Machine-learning estimates for materials that may not exist:

Compound & Space group & Theory & Ratio of bulk modulus to shear modulus \\
\hline
BaSrAuSb & F-43m, No. 216 & ML-r2SCAN+rVV10 & 1.95 \\
ScOs3P4 & Cmcm, No. 63 & ML-r2SCAN meta-GGA & 2.19 \\
TiV2Tc2Co & P-3m1, No. 164 & ML-r2SCAN meta-GGA & 2.11 \\
Ca3Sn & Pm-3m, No. 221 & ML-r2SCAN meta-GGA & 1.169 \\